Surrogate-model predictions for known or invented materials.

Q: What does ML-r2SCAN+rVV10 with HSE06 band edges give for a cadmium vacancy defect (Vac$_\text{Cd}$) in Ag$_{2}$CdGeS$_{2}$Se$_{2}$ (#5) (remark: further charges may be stable)?
A: The ε(0/-1) − E$_{v}$ is 0.22 eV.

Task: estimate the ML-r²SCAN result for (C,Lu)O$_{x}$-inserted amorphous SiO$_{2}$/HfO$_{2}$ (inserted cations: 75% C, 25% Lu) (remark: a learned potential made the glass; this method failed a lab check; the HfO2 is largely crystalline).
Answer: threshold voltage shift ΔV$_{th}$ -0.460 V

Task: estimate the ML-r²SCAN result for Ac$_{2}$TiO$_{5}$ (#33).
Answer: incompressibility 110 GPa

Task: estimate the ML-r²SCAN result for NaGdP2S6 (P-1).
Answer: hole eff. mass 2.16 mₑ

Task: estimate the ML-r2SCAN+rVV10 with HSE06 band edges result for a hydrogen interstitial defect (H$_\text{i}$) in α-GaGeTe (in the growth limit that most favours this defect) (remark: further charges may be stable).
Answer: ΔH$_{f}$ (E$_{F}$ = E$_{VBM}$ + E$_{g}$/2) 1.56 eV

Task: estimate the ML-DD-RSH-CAM result for Hf on Cd's site in Cd2SnSiAs4 (I-4) (remark: further charges may be stable).
Answer: ε(0/-1) − E$_{v}$ 1.36 eV

Task: estimate the ML-HSE06 with spin–orbit coupling result for InAs$_{0.875}$Sb$_{0.125}$/In$_{0.25}$Ga$_{0.75}$As on a (001) Al$_{0.75}$Ga$_{0.25}$Sb substrate (remark: this method failed a lab check).
Answer: valence band lineup (InAs$_{0.875}$Sb$_{0.125}$ measured from In$_{0.25}$Ga$_{0.75}$As) -0.16 eV

Task: estimate the ML-r²SCAN result for YZnInTe3 (Pnma).
Answer: predicted E$_{g}$ 1.15 eV